Calculated results with some random noise added

Within approximate hybrid DFT (HSE06), C on O's site next to Ca on Al's site in alpha-Al2O3 (space group R-3c) (remark: the host may rearrange around C_O–Ca_Al(+2)) is found to have a binding energy E$_b$ (energy released on pairing) for ($\mathrm{C_{O}}$-$\mathrm{Ca_{Al}}$)$^{+2}$ from $\mathrm{C_{O}}^{+3}$ + $\mathrm{Ca_{Al}}^{-1}$ of 2.33 eV.

Aluminum-site boron next to nitrogen-site carbon in aluminum nitride was studied in approximate hybrid DFT (HSE06), where its binding energy E$_b$ (energy released on pairing) for ($\mathrm{B_{Al}}$-$\mathrm{C_{N}}$)$^{+2}$ from $\mathrm{B_{Al}}^{+1}$ + $\mathrm{C_{N}}^{+1}$ equals 1.85 eV.

Within approximate hybrid DFT (HSE06), Ti on Hf's site next to a vacancy of Hf in HfO2 (space group Pca21) (remark: Ti_Hf–v_Hf can rearrange into a lower defect; v_Hf can rearrange into a lower defect) is found to have a binding energy E$_b$ (energy released on pairing) for ($\mathrm{Ti_{Hf}}$-$\mathrm{Vac_{Hf}}$)$^{-2}$ from $\mathrm{Ti_{Hf}}^{0}$ + $\mathrm{Vac_{Hf}}^{-2}$ of 0.49 eV.

Within approximate hybrid DFT (HSE06), nitrogen-site oxygen next to an interstitial hydrogen atom in gallium(III) nitride is found to have a binding energy E$_b$ (energy released on pairing) for ($\mathrm{O_{N}}$-$\mathrm{H_{i}}$)$^{0}$ from $\mathrm{O_{N}}^{+1}$ + $\mathrm{H_{i}}^{-1}$ of 0.71 eV.

Within approximate hybrid DFT (HSE06), P on Si's site next to interstitial H in 4H-SiC (space group P63mc) is found to have a binding energy E$_b$ (energy released on pairing) for E$_F$ at midgap of 0.22 eV.